YRhSb; ML-estimated thermal conductivity; 16 W m⁻¹ K⁻¹